Surrogate-model predictions

N on O's site next to Re on Al's site in alpha-Al2O3 (space group R-3c) was studied in surrogate HSE06 hybrid DFT, where its binding energy (positive if they attract) (N_O(0) + Re_Al(+2) → N_O–Re_Al(+2)) equals 1.22 eV.
Within surrogate HSE06 hybrid DFT, the cadmium–nickel complex (Cd<sub>Hf</sub>–Ni<sub>Hf</sub>) in monoclinic HfO<sub>2</sub> (remark: shallow levels aren't counted) is found to have a transition level above valence band (0/-1) of 1.13 eV.